crystal & functional & Φ(film) − Φ(substrate) [eV] \\
\hline
Be (0001) [P6$_{3}$/mmc] deposited on Ti$_{2}$AlC (0001) [P6$_{3}$/mmc] & ML-r2SCAN+rVV10 & 0.67 \\